TiGa2FeO6 in P31m; ML-r2SCAN+U shifted to the HSE06 gap; direct absorption edge (α = 10 μm⁻¹) 3.7 eV
Be2Cd5O7 in Cc; ML-r2SCAN shifted to the HSE06 gap; direct absorption edge (α = 10 μm⁻¹) 2.8 eV
C26H28CdY4O8 in P-1; ML-r2SCAN+rVV10 shifted to the HSE06 gap; direct absorption edge (α = 10 μm⁻¹) 4.8 eV
FrLuF4 in Cmcm; ML-r2SCAN shifted to the HSE06 gap; direct absorption edge (α = 10 μm⁻¹) 9.3 eV
ordered Ge14Si2H14BrCdO5 in P-1; ML-r2SCAN+rVV10 shifted to the HSE06 gap; direct absorption edge (α = 10 μm⁻¹) 2.4 eV
Bi3SiS6 in P-1; ML-r2SCAN shifted to the HSE06 gap + spin-orbit coupling; direct absorption edge (α = 10 μm⁻¹) 1.8 eV
Mo4AlSe8 in F-43m; ML-r2SCAN shifted to the HSE06 gap; direct absorption edge (α = 10 μm⁻¹) 1.6 eV
TlPbBr2Cl in Cmcm; ML-r2SCAN shifted to the HSE06 gap + spin-orbit coupling; direct absorption edge (α = 10 μm⁻¹) 3.5 eV